Estimates, from a fitted model

For each compound: ML-estimated room-temperature resistivity [μΩ·cm]; ML-estimated highest phonon frequency [cm⁻¹]; ML-estimated volume modulus [GPa]; ML-estimated linear thermal expansion coefficient [10⁻⁶/K]; ML-estimated characteristic Debye temperature [kelvins]
NdRhIn2 49 192 85 14 212
GdRh3La 60 220 113 10 208
Gd5Sm3Cu 180 127 39.0 14 163
Sm3Si13Ru4 140 444 143 9 463
DySiAgGe2 53 337 90 13 298
Nb4B3C1.84N0.16 37 831 295 6.1 712
CrCu3 20 260 121 16 336
NaAl0.98Ga0.02Si (P4/nmm) 1900 398 41.5 22 376
Au3Si 26 258 135 17 160
Au2Pb0.5801Sn0.3709 40 161 99 19 135
Ag3Pt 3.3 183 144 14 240
YbGa2Pb (I4/mmm) 38 179 54 20 177
Ta3Te 80 223 179 7.7 272
Al2Nb3C 90 650 195 7.7 455
Y2CoSi2 110 358 103 11 430
OsPPt 32 423 287 6.8 317